Estimates for ideal, clean interfaces

film of BeTe (110) on Si (111) / surrogate r2SCAN+rVV10 / work of separation 1.19 J/m²
film of YP (100) on tetragonal MoO2 (100) / surrogate r2SCAN+rVV10 / work of separation 1.02 J/m²
film of RuO2 (100) on KMgF3 (110) / surrogate r2SCAN+rVV10 (remark: this method failed a lab check: work of separation) / work of separation 1.37 J/m²
film of Ho (0001) on VN (100) / surrogate r2SCAN+rVV10 / work of separation 2.9 J/m²